Estimated by a model fitted to DFT

Q: What does ML-estimated HSE06 give for a complex of Be substituting for Si and substitutional Zr on the Si sublattice in α-quartz SiO2 (remark: shallow levels aren't counted)?
A: The depth of the -1/-2 level below the CBM is 4.45 eV.